# Predictions of a model fitted to DFT for known or invented materials

ML-r²SCAN+rVV10 gives Bi2TeS2 (Pnma) (at 300 K) a coherences' conductivity κ_C as a percentage of total lattice thermal conductivity of 18.
ML-r²SCAN+rVV10 predicts that monoclinic Ca₂ZnSbP (#11) (300 K) has a coherences' conductivity κ_C as a percentage of total lattice thermal conductivity of 6.
ML-DFT (r2SCAN) predicts that SrPtF6 (R-3) (at 300 K) has a coherences' conductivity κ_C as a percentage of total lattice thermal conductivity of 28.
ML-r²SCAN+rVV10 gives tetragonal SbAl₂Se₄ (#126) (300 K) a coherences' conductivity κ_C as a percentage of total lattice thermal conductivity of 4.
ML-DFT (r2SCAN) gives Sr2Cu2Te3 (C2/m) (at 300 K) a coherences' conductivity κ_C as a percentage of total lattice thermal conductivity of 8.
ML-r²SCAN+rVV10 gives SbOF3 (P2/c) (at 300 K) a coherences' conductivity κ_C as a percentage of total lattice thermal conductivity of 15.
ML-DFT (r2SCAN) predicts that monoclinic Ca₂Nd₂AlGaO₈ (#4) (300 K) has a coherences' conductivity κ_C as a percentage of total lattice thermal conductivity of 26.
ML-r²SCAN+U gives monoclinic TiCd₂O₆ (#8) (300 K) a coherences' conductivity κ_C as a percentage of total lattice thermal conductivity of 12.
ML-r²SCAN+rVV10 gives orthorhombic RbSmZnTe₃ (#63) (300 K) a coherences' conductivity κ_C as a percentage of total lattice thermal conductivity of 9.
ML-r²SCAN+rVV10 gives SrCl2 (P-3m1) (at 300 K) a coherences' conductivity κ_C as a percentage of total lattice thermal conductivity of 4.
ML-DFT (r2SCAN) predicts that hexagonal Sr₃(BO₃)P (#194) (300 K) has a coherences' conductivity κ_C as a percentage of total lattice thermal conductivity of 6.
ML-DFT (r2SCAN) gives monoclinic BiY₂Al(BO₃)₄ (#5) (300 K) a coherences' conductivity κ_C as a percentage of total lattice thermal conductivity of 10.
ML-DFT (r2SCAN) gives tetragonal Mg₃Zn₃Hg₂O₈ (#139) (300 K) a coherences' conductivity κ_C as a percentage of total lattice thermal conductivity of 15.
ML-DFT (r2SCAN) predicts that orthorhombic CN (#58) (300 K) has a coherences' conductivity κ_C as a percentage of total lattice thermal conductivity of 0.
ML-r²SCAN+rVV10 predicts that orthorhombic Y₃GaTe₅Se₂ (#71) (300 K) has a coherences' conductivity κ_C as a percentage of total lattice thermal conductivity of 9.
ML-r²SCAN+rVV10 predicts that tetragonal Zn₄Sn₂SeS₇ (#121) (300 K) has a coherences' conductivity κ_C as a percentage of total lattice thermal conductivity of 1.